Ti<sub>4</sub>O<sub>3</sub>N<sub>2</sub> [Pmmn]; ML-r²SCAN; Young's modulus: 335 GPa
HYO<sub>2</sub> [P2<sub>1</sub>]; ML-r²SCAN; Young's modulus: 147 GPa
MoCo<sub>5</sub> [P-62m]; ML-r²SCAN; Young's modulus: 244 GPa
SnBrF [Pnma]; ML-r²SCAN; Young's modulus: 22.8 GPa
Mg<sub>2</sub>Ti<sub>3</sub>O<sub>8</sub> [R-3m]; ML-r²SCAN+U; Young's modulus: 157 GPa
LaCaRh4Ge2 [P-6m2]; ML-r²SCAN; Young's modulus: 101 GPa
Sr<sub>4</sub>Ga<sub>3</sub>S<sub>7</sub> [Fm-3m]; ML-r²SCAN; Young's modulus: 59 GPa
TaPt3Zn2 [P4/mmm]; ML-r²SCAN; Young's modulus: 232 GPa
Li<sub>2</sub>CdIn [F-43m]; ML-r²SCAN; Young's modulus: 58 GPa
Ag2Cr2TiSe6 [P-31m]; ML-r²SCAN; Young's modulus: 51 GPa
Zn<sub>2</sub>CuPd<sub>4</sub> [P6<sub>3</sub>/mmc]; ML-r²SCAN; Young's modulus: 134 GPa
CaGa<sub>8</sub>Cu<sub>4</sub>Ir<sub>3</sub> [P-3m1]; ML-r²SCAN; Young's modulus: 115 GPa
Co(SeCN)<sub>2</sub> [C2/m]; ML-r²SCAN+U; Young's modulus: 28.2 GPa
RbLiHfSe<sub>3</sub> [Cmcm]; ML-r²SCAN; Young's modulus: 53 GPa
MnAl<sub>3</sub>Ga<sub>3</sub>P<sub>8</sub>Rh [P-43m]; ML-r²SCAN; Young's modulus: 114 GPa
Li<sub>8</sub>Sb<sub>2</sub>Po [Immm]; ML-r²SCAN+D4; Young's modulus: 56 GPa